Estimates, from a fitted model

# ML-estimated bulk modulus [gigapascals]; ML-estimated highest Raman-active frequency [cm⁻¹]; ML-estimated Knoop hardness [GPa]
VPRu: 221 417 7.7
GeBi2S4: 39.0 314 1.29
Zr2.63Ag2S0.37: 113 286 3.29
Nd2SCl2O11: 48.8 1206 2.23
BaSi2O7: 64 1096 5.2
YCo: 78 209 2.63
SrK4C2O7: 40.0 1395 1.84
HoO: 149 337 8.8